Formula	Theory	Remark	n-type Schottky barrier height [eV]
PtPb4 on ZnO(10-10)	ML-r²SCAN with HSE06 band edges	this method failed a lab check	0.03
NiB on AlAs(110)	ML-r²SCAN with HSE06 band edges	this method failed a lab check	0.82
ScRh3 on Si(111), with segregated Ba	ML-r²SCAN with HSE06 band edges	this method failed a lab check	0.51
PdGe contact to ZnS(001)	ML-r²SCAN with HSE06 band edges	this method failed a lab check	1.62
V3Pt on 4H-SiC(000-1)	ML-r²SCAN with HSE06 band edges	this method failed a lab check	1.24
ScAl$_{3}$ contact to AlGaN$_{2}$(000$\bar{1}$)	ML-r²SCAN with HSE06 band edges	this method failed a lab check	1.63
Y$_{5}$Sn$_{3}$ contact to diamond(001)	ML-r²SCAN with HSE06 band edges	this method failed a lab check	4.24
RhO$_{2}$ contact to 3C-SiC(001)	ML-r²SCAN with HSE06 band edges	this method failed a lab check	0.58